Estimates, from a fitted model

For each compound: ML-estimated lattice constant a [angstroms]; ML-estimated polycrystalline bulk modulus [GPa]; ML-estimated Debye temperature [K]; ML-estimated thermal conductivity [W/(m K)]
Os2Bi (Fd-3m, No. 227), 7.02 200 220 9.0
TmB2Ir3 (P6/mmm, No. 191), 5.755 272 380 14.3
Tm2Si5Ni5 (P6/mmm, No. 191), 3.966 152 410 31.8
AuBi3V (I4mm, No. 107), 6.285 52 110 5.1
AlB2Mo2 (P4/mbm, No. 127), 4.520 237 650 27.9
CdPtSc4 (F-43m, No. 216), 12.14 89 270 1.76
TbGeCu (P63mc), 4.230 91 330 8.9
AgVS2 (P63/mmc, No. 194), 3.419 82 260 1.04
Cu4FeY2Ge2 (I4/mmm, No. 139), 6.84 104 320 10.4
PdCeSi (F-43m, No. 216), 6.050 92 240 2.36
WSm3S6Cl3 (P63/m, No. 176), 10.75 61 260 0.93
Tl2Se0.38S0.62Cl6 (Fm-3m), 10.48 17.9 130 0.437
Mn4Ca7Cl2O15 (R-3m, No. 166), 6.89 100 450 2.46
Ni0.98Sn0.02 (Fm-3m, No. 225), 4.527 185 450 119
Ge1.928P0.0546Sb1.7654Te4.64Pb0.613 (P-3m1), 4.299 38.5 180 0.63
Ni3TmC (Pm-3m, No. 221), 4.033 164 310 12.1
Zn0.81Sr0.19O (Fm-3m, No. 225), 6.55 120 400 2.90
SMnO2 (R-3m, No. 166), 5.984 70 380 3.61
Sr2Sc1.77Re0.23O6 (Fm-3m), 6.52 145 500 4.13
TiLi2SrO4 (Fm-3m, No. 225), 5.813 88 510 2.83
Nb0.84Pb0.16 (Im-3m, No. 229), 5.129 160 270 12.7
Al4HfC4 (P-3m1, No. 164), 3.306 179 650 9.9
Co2Sb2PbO8 (I41cd), 6.85 119 390 2.50
TaYGe (P-62m, No. 189), 5.034 114 290 9.4